Estimates for ideal, clean interfaces

At the estimated r2SCAN+rVV10 level, R-3m B13C2(01-12) on I4/m Hf5Te4(110) shows a work of separation of 2.08 J m-2.

At the estimated r2SCAN+rVV10 level, Re (10-10) on top of NiGe (001) shows a work of separation of 3.52 J m-2.

At the estimated r2SCAN+rVV10 level, Fdd2 Y3Ge5(011) on P-4m2 Si3Ge(110) [diamond structure (100)] (remark: this method failed a lab check: work of separation) shows a work of separation of 2.14 J m-2.

According to estimated r2SCAN+rVV10, YGe$_3$ (001) on top of Cr (111) has a work of separation of 3.21 J m-2.